formula, functional, minimum distance across the interface d_min [Å]
"TiN(100) covered by RbDyO₂(10-14), fit 2", ML-r2SCAN+rVV10, 2.01
P-3m1 Rb2PtC2(10-10) on Pmc21 ScAlN2(010) [wurtzite (10-10)], ML-r2SCAN+rVV10, 2.72
"I4/mmm In(001) on P63/mmc Hf(0001), fit 3", ML-r2SCAN+rVV10, 2.99
FeAs₂(001) covered by tetragonal MoO₂(101), ML-r2SCAN+rVV10, 1.87
MgCN₂(01-12) covered by GdVO₄(110), ML-r2SCAN+rVV10, 2.07
LaYO₃(100) covered by NbB₂(0001), ML-r2SCAN+rVV10, 2.05
Ca₂Nb₂O₇(110) covered by ZrTe(10-10), ML-r2SCAN+rVV10, 2.75
YVO₄(100) covered by Mg(0001), ML-r2SCAN+rVV10, 1.99
MgSiAs₂(001) covered by MgO(100), ML-r2SCAN+rVV10, 2.39
CeO₂(111) covered by ZrGeO₄(001), ML-r2SCAN+rVV10, 2.14
"Ni₃Sn₄(20-1) covered by TiN(100), fit 2", ML-r2SCAN+rVV10, 1.93
BaSnO₃(110) covered by hexagonal CuI(11-20), ML-r2SCAN+rVV10, 1.94
SrSi₆N₈(100) covered by Au(110), ML-r2SCAN+rVV10, 2.15
F-43m BAs(100) on P4/nmm BaHCl(001), ML-r2SCAN+rVV10, 3.14
ScF₃(110) covered by ScAl₃(100), ML-r2SCAN+rVV10, 1.99
Zn₂SnO₄(001) [spinel (100)] covered by WSi₂(001), ML-r2SCAN+rVV10, 1.63
TaB₂(0001) covered by Os(10-11), ML-r2SCAN+rVV10, 2.53
"P4/nmm NaMgAs(001) on Pbca ZrO2(010), fit 2", ML-r2SCAN+rVV10, 2.14
Mo₃Si(111) covered by NaCl(100), ML-r2SCAN+rVV10, 2.59
Si(100) covered by CaMg₂Bi₂(0001), ML-r2SCAN+rVV10, 2.57
monoclinic ZrO₂(11-1) covered by HfSi(210), ML-r2SCAN+rVV10, 1.94
"Fm-3m MnS(100) on F-43m BN(111)A, fit 2", ML-r2SCAN+rVV10, 1.95
"F-43m InSb(100) on Fm-3m Cu(111), fit 2", ML-r2SCAN+rVV10, 2.50
cubic HfO₂(111) covered by trigonal GeO₂(10-10), ML-r2SCAN+rVV10, 1.78
cubic ZrO₂(111) covered by Mg₃P₂O₈(011), ML-r2SCAN+rVV10, 1.97
"hexagonal NbN(10-10) covered by Cu₃Sn(001), fit 2", ML-r2SCAN+rVV10, 2.02
WC(10-11) covered by Ir₄Si₅(100), ML-r2SCAN+rVV10, 2.03
BaSe(100) covered by Ir(111), ML-r2SCAN+rVV10, 2.60
BeS(110) covered by CsAuCl₃(112), ML-r2SCAN+rVV10, 2.08
P63/m Si3N4(10-10) on C2/c Nb2O5(100), ML-r2SCAN+rVV10, 1.67
c-BN(110) covered by BaMg₂Bi₂(10-11), ML-r2SCAN+rVV10, 2.32
FeAs₂(101) covered by Pt₂Ge(11-21), ML-r2SCAN+rVV10, 2.36